Surrogate-model predictions

Calculations on As on Al's site next to S on O's site in alpha-Al2O3 (space group R-3c) with ML-HSE06 yield a binding energy (positive if they attract) (As_Al(+2) + S_O(+2) → As_Al–S_O(+4)) of -0.74 eV. Calculations on a vacancy of O next to interstitial Hf in monoclinic HfO2 (space group P21/c) with ML-predicted HSE06 yield a binding energy (positive if they attract) (v_O(-1) + Hf_i(-1) → v_O–Hf_i(-2)) of 2.33 eV. With ML-estimated HSE06, we obtain for the F-Zr pair (F_As–Zr_Ga) in gallium arsenide a binding energy (positive if they attract) (F_As(-2) + Zr_Ga(+1) → F_As–Zr_Ga(-1)) of 1.57 eV. With ML-predicted HSE06, we obtain for N on O's site next to Se on O's site in HfZrO4 (space group Pc) (an ordered alloy) a binding energy (positive if they attract) (N_O(-1) + Se_O(0) → N_O–Se_O(-1)) of 0.14 eV.